Machine-learning estimates, not calculations

| formula | system | functional | remark | result |
|---|---|---|---|---|
| monoclinic HfO2 | Be on Hf's site next to Mg on Hf's site | ML-predicted HSE06 | - | pair binding energy at total charge -4 -0.53 eV |
| wurtzite GaN | first-neighbour pair formed by a vacancy on the N sublattice and Cl occupying one N site | ML-predicted HSE06 | - | equilibrium binding energy at the valence band's top -1.43 eV |
| 3C-SiC | complex of a Br_C substitution and P substituting for C | ML-HSE06 | shallow levels aren't counted | location of ε(+3/+2) above the valence band edge 1.2 eV |